Surrogate-model predictions

P63/mmc Zr(0001) on Fm-3m Co2FeSi(100)
functional: ML-r2SCAN+rVV10
ideal work of separation: 4.37 J/m2

TaB(111) (Cmcm)/AgCoO2(0001) (P63/mmc)
functional: ML-r2SCAN+rVV10
remark: this method failed a lab check: work of separation
ideal work of separation: 2.56 J/m2

MgPd(110) (Pm-3m)/ErMg(111) (Pm-3m)
functional: ML-r2SCAN+rVV10
ideal work of separation: 2.39 J/m2

Fm-3m LiI(100) on I4/mmm Ca4As2O(101)
functional: ML-r2SCAN+rVV10
ideal work of separation: 0.7 J/m2